Surrogate-model predictions

Pd(110) [Fm-3m]/Mo2N(001) [I4_1/amd] stack by ML-r2SCAN+rVV10 => work of separation 3.5 J/m²
NbC(100) [Fm-3m]/Zr3GeO8(001) [I-42m] stack by ML-r2SCAN+rVV10 (remark: this method failed a lab check: work of separation) => work of separation 1.5 J/m²
Tl(0001) [P6_3/mmc]/Ba4Ta2O9(0001) [P6_3/m] stack by ML-r2SCAN+rVV10 (remark: this method failed a lab check: work of separation) => work of separation 0.7 J/m²
YbHg(111) [Pm-3m]/Cu3Al(100) [Pmmn] stack by ML-r2SCAN+rVV10 => work of separation 2.3 J/m²
Li(110) [Im-3m]/Ca2AsI(10-11) [R-3m] stack by ML-r2SCAN+rVV10 (remark: this method failed a lab check: work of separation) => work of separation 0.6 J/m²
ZnF2(110) [P4_2/mnm]/Ca2SnO4(101) [Pbam] stack by ML-r2SCAN+rVV10 => work of separation 1.2 J/m²
PrH2(111) [Fm-3m]/MoC(10-10) [P-6m2] stack by ML-r2SCAN+rVV10 => work of separation 2.9 J/m²
TiAl(101) [P4/mmm]/BaAg5(10-10) [P6/mmm] stack by ML-r2SCAN+rVV10 => work of separation 2.1 J/m²